crystal & method & remark & hole barrier from the first layer into the second [eV] \\
\hline
gallium antimonide/ZnS0.3125Se0.125Te0.5625 interface on InP(001) & ML-HSE06 + SOC & this method failed a lab check & 1.24 \\